In0.125Ga0.875As/In0.5Ga0.5P on Al0.25Ga0.75As(001) was studied in ML-HSE06 + spin-orbit coupling (remark: this method failed a lab check), where its electron barrier from the first layer into the second equals 0.3 eV. Within ML-DFT (r2SCAN), Cd<sub>2</sub>Hg<sub>4</sub>PCl<sub>5</sub> (I4/mmm) is found to have a predicted band gap of 1.8 eV.